Rough figures, taken from calculations and perturbed at random.

If you need the electron barrier from AlAs into SrO for a cubic SrO(100)/cubic AlAs(100) stack, approximate r2SCAN+rVV10 with HSE06 band edges gives 0.46 eV.
When Al migration by the vacancy mechanism in Ru (P63/mmc, hcp, on Ru's site, paired with a vacancy of Ru) is treated with approximate r2SCAN meta-GGA, the vacancy–solute binding energy (positive values indicate attraction) is about 0.3 eV.
Approximate HSE06 hybrid DFT predicts the impurity energy in bulk Si0.75Ge0.25 relative to bulk silicon for Bi in place of Ge or Si at the interface of Si0.75Ge0.25 on Si(110) (1.19×10¹⁴ per cm²) (remark: the alloy is an ordered stand-in) to be 0.02 eV.
For the E_bind for neutral pair from neutral constituents (energy released on pairing) of the barium–calcium complex (Ba_Hf–Ca_Hf) in monoclinic hafnium(IV) oxide (remark: the host may rearrange around Ba_Hf–Ca_Hf(0); the host may rearrange around Ba_Hf(0); the host may rearrange around Ca_Hf(0)), approximate HSE06 hybrid DFT yields about 1.83 eV.
Entry for the Re(0001)/single-layer Bi2Te3 junction: approximate r2SCAN+rVV10 unrelaxed W_sep = about 1.52 J m-2.
Question: For Al on Hf's site next to Si on Hf's site in HfZrO4 (Pc, an ordered alloy) (remark: some electrons of Al_Hf–Si_Hf(-3) may be the host's own), what is the transition level (3−/−) below Ec in approximate HSE06 hybrid DFT? Answer: about 0.85 eV.
The approximate r2SCAN meta-GGA data give the ΔG_seg at grain boundaries for Hf in Ru at 550 K as about -0.6 eV.
Going by approximate r2SCAN+rVV10 with HSE06 band edges, the Ec − EF at the interface for P4/mmm MnAl(001) on I-42m Cu2HgGeS4(001) (remark: this method failed a lab check: a barrier's change between two metals on one substrate) should be about 0.17 eV.
The double donor level (+/2+) above Ev obtained with approximate r2SCAN meta-GGA for the manganese–gallium complex (Mn_Ga–Ga_i) in gallium mononitride (GaN) (remark: Mn_Ga–Ga_i(+2) has rearranged away from the named sites; Mn_Ga–Ga_i(+1) has rearranged away from the named sites) is about 1.97 eV.
The entry for the bismuth–bismuth complex (Bi_Ge–Bi_Ge) in germanium (Ge) records the approximate r2SCAN meta-GGA lowest calculated energy vs. the NN pair (charge +2, separation 4.71 Å) as -0.3 eV.
In the case of P-4m2 Si3Ge(110) [diamond structure (100)] on I4/mmm Sr3Ti2O7(001), the hole barrier from Si3Ge into Sr3Ti2O7 from approximate r2SCAN+rVV10 with HSE06 band edges is 3.56 eV.
Turning to the indium–sulfur complex (In_Ga–S_O) in β-gallium sesquioxide (#12), the approximate r2SCAN meta-GGA lowest calculated energy vs. the NN pair (charge 0, separation 3.65 Å) amounts to about -0.35 eV.
The approximate r2SCAN meta-GGA transition level (+/3+) above Ev for the boron–vacancy complex (B_Al–V_Al) in aluminium nitride (AlN) (remark: B_Al–v_Al(+3) can rearrange into a lower defect; the host may rearrange around B_Al–v_Al(+3); B_Al–v_Al can rearrange into a lower defect) is about -0.1 eV.
The approximate HSE06 hybrid DFT data give the transition level (0/2+) below Ec for the hydrogen–hydrogen complex (H_i–H_i) in cubic yttrium sesquioxide as 2.7 eV.
The entry for In in place of Ge or Si at the interface of Si0.5Ge0.5 on Ge(001) (1.55×10¹⁴ per cm²) (remark: the alloy is an ordered stand-in) records the approximate r2SCAN meta-GGA ΔE vs. main interface site (Ge site, Si0.5Ge0.5 atomic layer 1) as about 0.11 eV.
System: W_i migration in monoclinic zirconium(IV) oxide (q=+6) (remark: r2SCAN's barrier changed by -0.81 eV from the smaller supercell to the larger, so it may not be converged in the cell's size; The r2SCAN search in 96 sites also met a path whose top is at only about 2.0 eV); functional: approximate HSE06 hybrid DFT; migration barrier along [1 0 1]: 2.2 eV.
The entry for 1L-In2Se3-tet/1L-PtS2 (remark: this method failed a lab check: barrier for holes) records the approximate r2SCAN+rVV10 with HSE06 band edges hole barrier from PtS2 into In2Se3-tet as about -1.30 eV.
In the approximate r2SCAN meta-GGA description of interfacial Sn occupying Al or Ga lattice sites in the AlN/GaN(0001) heterostructure (2.85×10¹⁴/cm²), the energy for Ga-site substitution in the GaN interior with respect to the main interfacial site is about -0.1 eV.
